{"formula": "HgMn3O7", "sg": "Cc", "xc": "ML-HSE06", "optical dielectric constant": 6.42}
{"formula": "SrBi2O4", "sg": "C2/m", "xc": "ML-r2SCAN", "optical dielectric constant": 4.45}
{"formula": "MgTiO3", "sg": "P-1, #2", "xc": "ML-HSE06, on the structure from r2SCANh", "ε∞ (HSE06)": 3.30}
{"formula": "Sr2LaSb3Te8", "sg": "C2/m, #12", "xc": "ML-r2SCAN", "optical dielectric constant": 13.5}
{"formula": "Rb2Ba2Se3", "sg": "Pca21", "xc": "ML-r2SCAN", "electronic part of the relative permittivity at the r²SCAN level": 3.97}
{"formula": "BaBr2", "sg": "R-3m, #166", "xc": "ML-r2SCAN", "electronic part of the relative permittivity at the r²SCAN level": 3.03}
{"formula": "Y2AlCrO6", "sg": "R3, #146", "xc": "ML-r2SCAN+U and HSE06", "optical dielectric constant": 4.05}
{"formula": "BaS7P12", "sg": "R-3, #148", "xc": "ML-r2SCAN", "optical dielectric constant": 6.12}
{"formula": "Ba3ZnO4", "sg": "P4/mmm", "xc": "ML-r2SCAN", "electronic part of the relative permittivity at the r²SCAN level": 4.17}
{"formula": "SrBiCuS3", "sg": "Cmcm", "xc": "ML-r2SCAN", "electronic part of the relative permittivity at the r²SCAN level": 8.4}
{"formula": "La2ZnZrO6", "sg": "P21/c, #14", "xc": "ML-HSE06, on the structure from r2SCAN+U", "ε∞ (HSE06)": 4.36}
{"formula": "ordered Cd0.8Hg0.2S", "sg": "Cmcm, #63", "xc": "ML-r2SCAN", "optical dielectric constant": 6.19}
{"formula": "LiIn2AgSe4", "sg": "P-1, #2", "xc": "ML-HSE06", "optical dielectric constant": 5.98}
{"formula": "MnFeAl3Si", "sg": "Amm2", "xc": "ML-HSEsol", "optical dielectric constant": 18.5}
{"formula": "CsCdHfF7", "sg": "Cmcm", "xc": "ML-r2SCAN and HSE06", "optical dielectric constant": 2.20}
{"formula": "Ba5Nb3O12F", "sg": "P63/m, #176", "xc": "ML-r2SCAN+rVV10 and HSE06", "optical dielectric constant": 3.20}
{"formula": "ZnInAlSSe3", "sg": "P1, #1", "xc": "ML-HSE06", "optical dielectric constant": 5.73}
{"formula": "Sr7CoSe4N8", "sg": "P-4m2, #115", "xc": "ML-HSE06", "optical dielectric constant": 5.14}
{"formula": "RbFeMo2O8", "sg": "P-3m1, #164", "xc": "ML-HSE06", "optical dielectric constant": 3.19}
{"formula": "CsTa3In4Sn2F26", "sg": "P2/c, #13", "xc": "ML-HSE06", "optical dielectric constant": 2.68}
{"formula": "Rb9Li4Np8Tl3Te24", "sg": "P-1", "xc": "ML-r2SCAN", "electronic part of the relative permittivity at the r²SCAN level": 7.87}
{"formula": "BaYAgSe3", "sg": "P21/m, #11", "xc": "ML-r2SCAN and r2SCAN+rVV10", "optical dielectric constant": 6.36}
{"formula": "Cs14In2Hg7O17", "sg": "I4/mmm, #139", "xc": "ML-r2SCAN", "electronic part of the relative permittivity at the r²SCAN level": 3.32}
{"formula": "ordered Ba2.5Sr0.5MgSi2O8", "sg": "P1, #1", "xc": "ML-r2SCAN", "electronic part of the relative permittivity at the r²SCAN level": 3.10}